ordered Hg0.2Cd0.8Se (I-4) / ML-r2SCAN meta-GGA / cohesion energy: 2.4 eV per atom
As4Ba2Pt3Zn3Zr3 (P-4m2) / ML-r2SCAN meta-GGA / cohesion energy: 4.6 eV per atom
SnSb2TeS2 (P-3m1) / ML-r2SCAN meta-GGA / cohesion energy: 3.0 eV per atom
Ni7Sn4Ti3 (P3m1) / ML-r2SCAN meta-GGA / cohesion energy: 4.6 eV per atom
Bi2Ga4Sc3 (P21/c) / ML-r2SCAN meta-GGA / cohesion energy: 3.7 eV per atom
Si3Y4Zr (P-31m) / ML-r2SCAN meta-GGA / cohesion energy: 5.3 eV per atom
C7Sc2 (P63/mmc) / ML-r2SCAN meta-GGA / cohesion energy: 6.9 eV per atom
Bi6O18TeW2 (Pc) / ML-r2SCAN meta-GGA / cohesion energy: 4.7 eV per atom
CCuO4Rb2 (P21) / ML-r2SCAN meta-GGA / cohesion energy: 4.6 eV per atom
P2TeY3 (P63/mmc) / ML-r2SCAN+rVV10 / cohesion energy: 5.6 eV per atom
Sc3Ni2AuSnSb2 (P3m1) / ML-r2SCAN meta-GGA / cohesion energy: 4.6 eV per atom
Ta4Nb3Zn2 (P-1) / ML-r2SCAN meta-GGA / cohesion energy: 6.0 eV per atom
CeMnSe4 (P2/m) / ML-r2SCAN+rVV10 / cohesion energy: 4.3 eV per atom
Ag2GeSr (Cmcm) / ML-r2SCAN meta-GGA / cohesion energy: 3.1 eV per atom
Mo16Nb3Sc2W3 (Cm) / ML-r2SCAN meta-GGA / cohesion energy: 5.9 eV per atom
germanium monophosphide (GeP) (P4/mmm) / ML-r2SCAN meta-GGA / cohesion energy: 3.4 eV per atom
Cd12CoSi23 (P1) / ML-r2SCAN+rVV10 / cohesion energy: 3.5 eV per atom
CMgMo2Zr (P4/mmm) / ML-r2SCAN meta-GGA / cohesion energy: 5.4 eV per atom
Bi2InLaO6 (Pbam) / ML-r2SCAN+rVV10 / cohesion energy: 5.0 eV per atom
Ba5Eu (C2/m) / ML-r2SCAN meta-GGA / cohesion energy: 2.1 eV per atom
Cd8Co4GaZn3 (P4/mmm) / ML-r2SCAN meta-GGA / cohesion energy: 2.1 eV per atom
OSc15Si6Sn2 (I4/mcm) / ML-r2SCAN meta-GGA / cohesion energy: 5.0 eV per atom
LaRuSn (P4/nmm) / ML-r2SCAN meta-GGA / cohesion energy: 5.1 eV per atom
N8Sc3TiZr3 (R-3m) / ML-r2SCAN meta-GGA / cohesion energy: 6.7 eV per atom